Estimates, from a fitted model

Columns: ML-estimated C44 [GPa]; ML-estimated modulus of rigidity [GPa]
La2Tb3Ga12 | 52 50
SnHg3PbSe3S3 | 16.4 15
BrClEu | 16.5 17
Ca2XeCl2F4 | 12.6 13
Kr0.75Pr0.25 | 5.6 4.9
NaPH₂Se₄ | 8.6 6.9
Pd₀.₈Cu₀.₂ | 84 49
Al₀.₇₆Sn₀.₀₄Ni₆.₃₂V₀.₈₈ | 132 90
Zn₂Te | 19.9 20
TaMn | 101 120
Zr₂Yb₂S₇ (Fd-3m, #227) | 36.3 35
W6Cl7 | 11.5 14
Mn₃CeRb₃K₃Cl₁₅ | 8.4 9
B0.95O0.05 | 171 170
Sn₃Ni₆Co₆Lu₃B₈ | 103 100
Pr5Ga3Ir2 | 24.9 23